Machine-learning estimates, not calculations

Formula; Space group; Case; Functional; Remark; Result
beta-Ga2O3; C2/m; Cu on Ga's site next to S on O's site; estimated HSE06; shallow levels aren't counted; transition level above valence band (+2/0) 2.03 eV
hafnium zirconium oxide HfZrO₄; Pc; Zr-on-Hf antisite defect paired with interstitial Na, alloy in an ordered configuration; ML-HSE06; shallow levels aren't counted; transition level above valence band (-1/-2) 5.39 eV
monoclinic ZrO₂; P2₁/c; substitutional Mn on the Zr site paired with substitutional Sn on the Zr site; ML-HSE06; shallow levels aren't counted; transition level above valence band (+1/0) 1.11 eV
hexagonal BN; -; substitutional As on the N site paired with substitutional Na on the B site; ML-predicted HSE06; shallow levels aren't counted; transition level above valence band (+1/0) 1.94 eV
polar orthorhombic HfO₂; Pca2₁; substitutional Ag on the Hf site paired with interstitial Mn; ML-predicted HSE06; shallow levels aren't counted; transition level above valence band (-1/-2) 3.53 eV
2H-WS₂; P6₃/mmc; substitutional As on the W site paired with substitutional Sr on the W site; estimated HSE06; shallow levels aren't counted; transition level above valence band (-1/-2) 0.94 eV
sinoite (Si₂N₂O); -; substitutional F on the O site paired with interstitial Cl; surrogate HSE06; shallow levels aren't counted; transition level above valence band (+2/0) 0.9 eV
2H-WSe₂; -; substitutional F on the Se site paired with substitutional P on the W site; surrogate HSE06; shallow levels aren't counted; transition level above valence band (0/-1) 1.38 eV
CuAu-type InGaAs₂; -; indium divacancy, alloy in an ordered configuration; ML-estimated HSE06; shallow levels aren't counted; transition level above valence band (-1/-2) 0.53 eV
A-type La₂O₃; -; interstitial H paired with interstitial Li; ML-predicted HSE06; shallow levels aren't counted; transition level above valence band (0/-2) 5.21 eV
Si; -; Al at a substitutional site paired with Au at a substitutional site; surrogate HSE06; shallow levels aren't counted; transition level above valence band (+1/0) 0.13 eV
gallium nitride GaN; -; substitutional In on the Ga site paired with a vacancy on the Ga sublattice; ML-predicted HSE06; shallow levels aren't counted; transition level above valence band (-2/-3) 2.25 eV
β-Si₃N₄; -; substitutional Mn on the Si site paired with substitutional Zn on the Si site; ML-predicted HSE06; shallow levels aren't counted; transition level above valence band (0/-1) 0.9 eV
zinc oxide ZnO; -; substitutional K on the Zn site paired with substitutional N on the O site; estimated HSE06; shallow levels aren't counted; transition level above valence band (+2/-1) 1.19 eV
4H-SiC; -; substitutional Al on the Si site paired with substitutional In on the Si site; estimated HSE06; shallow levels aren't counted; transition level above valence band (-1/-2) 0.98 eV
anatase TiO₂; I4₁/amd; substitutional Al on the Ti site paired with substitutional Sr on the Ti site; ML-estimated HSE06; shallow levels aren't counted; transition level above valence band (0/-1) 0.99 eV
alpha-Al2O3; R-3c; interstitial Cr next to interstitial Fe; ML-estimated HSE06; shallow levels aren't counted; transition level above valence band (+3/+2) 2.87 eV
α-quartz SiO2; P3221; B on Si's site next to interstitial Cr; surrogate HSE06; shallow levels aren't counted; transition level above valence band (0/-1) 6.2 eV
gallium arsenide GaAs; -; substitutional Nb on the Ga site paired with substitutional Sn on the Ga site; estimated HSE06; shallow levels aren't counted; transition level above valence band (+2/+1) 0.41 eV
cubic Y₂O₃; Ia3̄; substitutional Ga on the O site paired with substitutional Ge on the Y site; ML-predicted HSE06; shallow levels aren't counted; transition level above valence band (-1/-2) 4.16 eV
zinc selenide ZnSe; -; substitutional Sc on the Zn site paired with substitutional Si on the Zn site; surrogate HSE06; shallow levels aren't counted; transition level above valence band (+3/+1) 1.6 eV
aluminum nitride AlN; -; interstitial Li paired with interstitial vanadium; ML-HSE06; shallow levels aren't counted; transition level above valence band (+2/+1) 3.56 eV
rhombohedral LaAlO3; R-3c; Ta on Al's site next to Ta on La's site; surrogate HSE06; shallow levels aren't counted; transition level above valence band (-1/-2) 5.15 eV
molybdenite (MoS₂); P6₃/mmc; substitutional Be on the Mo site paired with substitutional Re on the Mo site; ML-predicted HSE06; shallow levels aren't counted; transition level above valence band (0/-1) 0.18 eV